Estimates, from a fitted model

For each compound: ML-estimated static dielectric constant; ML-estimated atomic volume [Å³]
Ta₂₂O₅₄ is 32 11.95
Gd₂As₃H₅O₁₀ [P2₁/c, monoclinic] is 9 12.01
Ba5O15P2Ta2 is 14 15.36
Ca2CoGe2O7 is 12 13.48
TeMoNiO6 is 13 12.79
AlH₆S₄I is 5.2 18.26
MgNa₂S₂O₈ is 6.7 12.05
SnGe₂Te₃ is 74 28.8
Cd₁₂Si₁₇B₈O₅₈ [P-4, tetragonal] is 8 10.88
Be₀.₃Mg₀.₇O is 10 8.76
Ba₀.₉₉Sr₀.₀₁Cu₂Si₂O₇ is 8 12.95
Ca₀.₈₅Sr₀.₁₅MnO₃ is 38 10.56
Sr₂ZrSi₂O₈ [P4bm, tetragonal] is 12 13.74
Pt₃Mg₂O₈ is 9 11.23
K₃O₄ is 6.7 18.47
lithium aluminum disulfide is 6.7 19.69
CuCrCa₂S₆ [P2₁/c, monoclinic] is 14 19.55
CrErTb₃O₉ is 16 13.20
Na₂PNO₂ is 7.6 12.26
CsCuO₃ is 7.0 19.06
LiMg₀.₉₅Zn₀.₀₅PO₄ is 7.3 9.98
Ca₃.₁₂P₀.₂V₀.₈O₄ [Pnma, orthorhombic] is 13 13.39
B0.8Al0.2As is 10 15.33
ZnRbSeBrO₄ is 6.2 20.1
FeGd₂O₄ is 18 13.43
VTiScO₆ is 23 11.91
Sn₂Ge₂P₂O₅ is 12 17.24
PtCoBa₃O₆ is 14 15.33
CoMg₃SiO₆ is 7.8 10.34
RuTaGdBa₃O₉ is 28 14.52
AlNdSrO₄ is 17 12.51
RbCO is 6.2 19.10